Estimates, from a fitted model

# ML-estimated energy gap [eV]; ML-estimated volume per atom [Å³]
K₂GeO₃ is 4.83 17.18
Cd₄Bi₂I₃ is 1.54 34.0
SbTeCl is 1.37 30.3
La₂Cu₀.₉₉Ca₀.₀₁S₄O₁₂ is 3.38 14.05
K₀.₂Li₀.₈Br is 7.11 24.9
PrCd₂.₄Be₀.₆P₃ is 0.82 21.8
Li₀.₅GePb₁.₇₅S₂.₄Se₁.₆ is 1.60 24.9
Si3Sb4 is 0.68 27.7
Ba₂Ni₀.₈₅Mn₀.₁₅WS₆ is 0.92 22.5
Cu₂CdSiAs₄ (Pmn2₁, #31) is 0.83 20.5
Cl0.7B0.3 is 5.76 25.1
MnCuO₃ is 1.26 9.87
As₀.₁P₀.₉ is 0.39 19.95
CsPbI₁.₆Br₁.₄ is 2.09 42.5
Sb₀.₅P₀.₅ is 0.82 23.9
HfB₁.₈₄La₀.₁₆O₅ is 6.15 10.74
Sr₃Sb₂O₇ is 2.87 14.51
AgAs₁₅ (P1̄, #2) is 0.92 23.3
RbEr₂SeS₇ is 2.24 24.2
CrSeBr is 1.33 23.5
In₀.₉Ga₀.₁P is 1.48 24.8
Co3Ce6S10I0.9Cl0.1 is 1.24 22.7
La₃.₉₈Y₀.₀₂Ti₃O₁₂ (R3̄, #148) is 3.94 12.34
Eu3Ge(AsSe4)2 is 1.35 26.8
Ba₂EuP₂ is 0.95 33.1
GaTe₀.₅S₀.₅ is 1.89 24.8
Bi2O2.8S0.2 is 2.66 17.17
Pd₀.₂Ni₀.₈Br₂ is 2.08 25.0
In₈S₄.₄Te₁₀.₆ is 1.22 30.7
Rb2Cd3Ge2S8 is 2.94 26.4
P21/m Cs3BiS3 is 2.40 37.5
Eu₃.₉Sc₀.₁Br₆O is 2.75 28.5